Properties predicted by machine learning for possibly hypothetical materials (not simulated directly).

| Formula | Space group | Case | Theory | Remark | Result |
|---|---|---|---|---|---|
| LuBO$_{3}$ (lutetium orthoborate) | Pm$\bar{3}$m | Lu diffusing interstitially, ion charge: 3, path: the easiest | ML-r²SCAN on a learned potential's paths | - | E$_{mig}$ 1.60 eV |
| Al$_{12}$C$_{5}$S$_{8}$ | I$\bar{4}$ | Cl substitutional on S | an ML model of the study of a defect (r²SCAN+rVV10, against HSE06's band edges) | further charges may be stable | defect formation energy E$_{f}$ (E$_{F}$ at midgap, most favorable chemical potentials) -0.18 eV |
| Ru2VSi | P4/mmm | (301) surface | ML-r²SCAN | - | work function 4.44 eV |
| Fm-3m KCl(110) on I4/mmm Tb2O2Te(101) | - | - | ML-r²SCAN+rVV10 with HSE06 band edges | 4f levels left out | hole barrier from KCl into Tb$_{2}$O$_{2}$Te -3.97 eV |
| LiMgTaO3 | Cm | - | ML-HSE | - | optical dielectric constant 5.48 |
| Hg$_{2}$Pd | Cmmm | (010) face | ML-r²SCAN | - | work function 4.13 eV |
| Ti$_{21}$GaTe$_{11}$ | R3m | - | ML-r²SCAN | - | estimated VBM–CBM gap 0.00 eV |
| Fe$_{20}$Zr$_{3}$Y$_{3}$B$_{6}$P$_{3}$ | P2$_{1}$/m | - | ML-r²SCAN | - | room-temperature resistivity 79 micro-ohm cm |
| BeF2 | I4/mcm | - | ML-HSE | - | estimated VBM–CBM gap 10.27 eV |
| I4/mmm In(101) on P31c Si3N4(10-10) | - | - | ML-r²SCAN+rVV10 | this method failed a lab check | work of interfacial separation 1.65 J m⁻² |
| amorphous Mg74B26 at 2.424 g/cm³ | - | - | ML-r²SCAN+rVV10 | a learned potential made the glass | Young modulus 70 GPa |
| Zn3SnO5 | R3m | - | ML-r²SCAN | - | clamped-ion permittivity ε$_{∞}$ computed with the r2SCAN functional 4.27 |
| Ti2Pd3 | I4/mmm | - | ML-r²SCAN | - | formation energy per atom -0.60 eV/atom |
| ditungsten boride in contact with cadmium selenide (0001) | - | - | ML-r²SCAN | - | interfacial energy σ 1.86 J m⁻² |
| MoFeCsO$_{5}$ | Pnma | Cs antisite on the O site | ML-r²SCAN with HSE06 band edges | further charges may be stable | charge-state transition level (0/−) referenced to the VBM 3.82 eV |
| Ca4AlIn2GaS10 | Cmc21 | - | ML-r²SCAN | - | m$_{h}$* 2.40 mₑ |
| ScRb$_{3}$I$_{6}$ | P2$_{1}$/c | - | ML-r²SCAN+rVV10 | - | CBM effective mass 9.3 mₑ |
| NiCr$_{2}$Nb$_{2}$TiTe$_{12}$ | I4mm | - | ML-r²SCAN+rVV10 | - | plasma frequency 2.15 eV |
| Na$_{2}$TeSn$_{6}$ | P321 | (10$\bar{1}$0) face | ML-r²SCAN | - | surface energy per unit area 0.36 J m⁻² |
| As | R-3m | dilute Rh solute | ML-r²SCAN+rVV10 | - | dissolution energy from the elemental solute 0.00 eV |
| In$_{0.3125}$Ga$_{0.6875}$As/silicon heterojunction (substrate: Ge(001)) | - | - | ML-HSE06 with spin–orbit coupling | this method failed a lab check | hole barrier from In$_{0.3125}$Ga$_{0.6875}$As into Si 0.19 eV |
| gallium nitride–a-In$_{0.9}$P$_{0.1}$O$_{1.6}$ interface | - | - | ML-r²SCAN with hybrid band edges | a learned potential made the glass; this method failed a lab check | electron barrier from GaN into In$_{0.9}$P$_{0.1}$O$_{1.6}$ -1.21 eV |
| B$_{12}$H$_{8}$FeN$_{10}$ | C2/m | - | ML-r²SCAN+rVV10 | without LO-TO splitting | highest optical phonon frequency at Γ 2653 cm⁻¹ |
| TiHf$_{6}$Ca$_{2}$Si$_{4}$N$_{16}$ | P$\bar{1}$ | - | ML-r²SCAN | - | CBM effective mass 1.59 mₑ |